Neural-network predictions for known or invented materials (not first-principles results).

According to ML-r2SCAN, Nb and V on each other's sites in NbVAl in Pnma (charge: 0) has an energy required to interchange two atoms on nearby lattice sites of 0.5 eV.

According to ML-r2SCAN+rVV10, P/In site exchange in In₆AsP₅ in P3m1 (charge: 0) has an energy required to interchange two atoms on nearby lattice sites of 3.0 eV.

At the ML-r2SCAN+rVV10 level, Li/Hg site exchange in LiAgHgGeS₄ in Pc (charge: 0) shows an energy required to interchange two atoms on nearby lattice sites of 0.3 eV.

At the ML-r2SCAN+U level, Zn/Ti site exchange in Sc₂ZnTiO₆ in P2₁/c (charge: 0) shows an energy required to interchange two atoms on nearby lattice sites of 0.6 eV.

According to ML-r2SCAN, Ta/N site exchange in Ta₃N in P6₃22 (charge: 0) has an energy required to interchange two atoms on nearby lattice sites of 8.6 eV.

According to ML-r2SCAN, Sr/Ge site exchange in Sr₂Ge₃ in P2₁/m (charge: 0) has an energy required to interchange two atoms on nearby lattice sites of 3.3 eV.

According to ML-r2SCAN, Hg and Mg on each other's sites in Mg2HgZnSe4 in I-42m (charge: 0) has an energy required to interchange two atoms on nearby lattice sites of 0.0 eV.

At the ML-r2SCAN level, P/V site exchange in VP₄ in Pnnm (charge: 0) shows an energy required to interchange two atoms on nearby lattice sites of 3.3 eV.